CaSnO3/SrTiO3 on AgNbO3(001)
functional: an ML model of a dielectric-dependent hybrid + SOC
remark: this method failed a lab check
electron barrier from CaSnO3 into SrTiO3: -0.54 eV

Si0.66Hf0.34O0.58N0.95 glass
functional: ML-r2SCAN+rVV10
remark: a learned potential made the glass
density: 5.44 g cm⁻³

tetragonal SmAgS2 [P43212, No. 96]
functional: ML-r2SCAN
remark: 4f levels left out
predicted VBM–CBM gap: 1.98 eV

tetragonal HoRh4B4 [P42/nmc, No. 137]
functional: ML-r2SCAN
unscreened plasma frequency: 3.71 eV

BaTixGe1−xO3 (x = 0.5)/LaGaxIn1−xO3 (x = 0.5) interface on a (001) Ba0.5Pb0.5Zr0.5Ge0.5O3 substrate
functional: an ML model of a dielectric-dependent hybrid + SOC
remark: this method failed a lab check
hole barrier from BaTi0.5Ge0.5O3 into LaGa0.5In0.5O3: 0.26 eV

tetragonal LaIr2SnSb(001) slab [P4/nmm, No. 129]
functional: ML-r2SCAN
surface energy: 1.16 J m⁻²

PdIrGeGa2 [I4mm]
functional: ML-r2SCAN
compression modulus: 141 GPa

amorphous Si50Al35La15 oxide
functional: ML-r2SCAN
remark: a learned potential made the glass
predicted band gap including tail states: 4.31 eV